Machine-learning estimates, not calculations

estimated r2SCAN run on SiC (F-43m), Li migration by the vacancy mechanism, 3C, on Si's site, paired with a vacancy of Si, charge +1 finished: migration barrier = 4.76 eV
ML-r2SCAN run on monoclinic HfO₂ (P2₁/c, no. 14), oxygen-vacancy-assisted migration of oxygen-site bromine, +3 charge state finished: migration barrier = 2.3 eV
ML-estimated r2SCAN run on ZnS (F-43m), Si migration by the vacancy mechanism, zinc-blende, on Zn's site, paired with a vacancy of Zn, charge -2 finished: migration barrier = 1.83 eV
ML-r2SCAN run on tetragonal ZrO₂ (P4₂/nmc, no. 137), interstitial cobalt (Coᵢ) diffusion, +1 charge state finished: migration barrier = 2.09 eV
surrogate HSE06 run on YF3 (Pnma), Au migration by the interstitial mechanism, orthorhombic, charge +1 finished: migration barrier = 1.16 eV
ML-predicted r2SCAN run on TiO2 (I41/amd), Ru migration by the interstitial mechanism, anatase, charge +3 finished: migration barrier = 1.39 eV
ML-predicted HSE06 run on wurtzite ZnO (P6₃mc, no. 186), interstitial iron (Feᵢ) diffusion, +1 charge state finished: migration barrier = 0.48 eV
ML-estimated r2SCAN run on orthorhombic Si₂N₂O (Cmc2₁, no. 36), interstitial vanadium diffusion, neutral finished: migration barrier = 0.65 eV
ML-predicted r2SCAN run on hexagonal La₂O₃ (P-3m1, no. 164), interstitial silicon (Siᵢ) diffusion, +2 charge state finished: migration barrier = 1.54 eV
surrogate r2SCAN run on garnet Y₃Al₅O₁₂ (Ia-3d, no. 230), oxygen-vacancy-assisted migration of oxygen-site carbon, neutral finished: migration barrier = 1.85 eV
ML-HSE06 run on corundum Al₂O₃ (R-3c, no. 167), interstitial tungsten (Wᵢ) diffusion, +3 charge state finished: migration barrier = 3.6 eV
estimated r2SCAN run on ordered ferroelectric HfZrO₄ (Pc, no. 7), interstitial nitrogen (Nᵢ) diffusion, +5 charge state finished: migration barrier = 1.23 eV